Surrogate-model predictions

Within ML-estimated r2SCAN+rVV10, cubic Nb3Pt(110) on a cubic NiAl(110) substrate is found to have a work of separation of 3.87 J/m².